Surrogate-model predictions (not calculations)

When the point defect V_Se^{0} in MnY2Se5 (space group Pnnm, no. 58) (selenium chemical potential at its upper limit) is calculated with ML-HSE06, the formation energy E_f is 0.99 eV.

When the point defect V_Ba^{0} in NiSr8Ba2 (space group P-1, no. 2) (barium chemical potential at its upper limit) is calculated with ML-r2SCAN, the formation energy E_f is 0.92 eV.

When a neutral O vacancy in SrAlFeSnO6 (space group Pc) (O-rich) is calculated with ML-r2SCAN+U, the formation energy E_f is 4.14 eV.

When a neutral O vacancy in BONH2 (space group P21/c) (O-rich) is calculated with ML-r2SCAN+U, the formation energy E_f is 5.48 eV.

When the point defect V_Cu^{0} in Cd3Cu8P6Au4 (space group Immm, no. 71) (copper chemical potential at its upper limit) is calculated with ML-r2SCAN, the formation energy E_f is 0.33 eV.

We ran ML-r2SCAN on the point defect V_Ni^{0} in NiSrGe2 (space group Cmcm, no. 63) (nickel chemical potential at its upper limit) and found that its formation energy E_f is 1.13 eV.

We ran ML-r2SCAN+rVV10 on a neutral Se vacancy in Ag2MgSnSe4 (space group Pmn21) (Se-rich) and found that its formation energy E_f is 1.77 eV.

We ran ML-r2SCAN on the point defect V_Te^{0} in CdCa2Te3 (space group Cc, no. 9) (tellurium chemical potential at its upper limit) and found that its formation energy E_f is 2.96 eV.

When the point defect V_O^{0} in Hf4Ca3ZnO12 (space group Pm, no. 6) (oxygen chemical potential at its upper limit) is calculated with ML-r2SCAN, the formation energy E_f is 6.00 eV.

We ran ML-r2SCAN+rVV10 on a neutral Hg vacancy in Cu2HgGeTe4 (space group I-42m) (Hg-rich) and found that its formation energy E_f is 0.62 eV.

We ran ML-r2SCAN on the point defect V_S^{0} in Mn3S (space group Cmcm, no. 63) (sulfur chemical potential at its upper limit) and found that its formation energy E_f is 2.92 eV.

We ran ML-r2SCAN on the point defect V_O^{0} in Ir3Pb2SrO11 (space group Pn-3, no. 201) (oxygen chemical potential at its upper limit) and found that its formation energy E_f is 0.78 eV.